Estimated by a model fitted to DFT

formula; case; functional; remark; +2/+1 transition level relative to the CBM (downward) [eV]
monoclinic HfO2; Li occupying one Hf site paired with F substituting for O at nearest-neighbour distance; ML-estimated HSE06; shallow levels aren't counted; 5.41